Calculated results with some random noise added

Within approximate r2SCAN, interstitial Al diffusion in Si$_3$N$_4$ (space group P6$_3$/m, no. 176) (β-phase, charge state +1) is found to have a migration barrier height along [0 0 1] of 0.49 eV.
Within approximate r2SCAN, interstitial Cu diffusion in SnO (space group P4/nmm, no. 129) (tetragonal, charge state +1) is found to have an E$_{mig}$ within the (0 0 1) plane of 0.13 eV.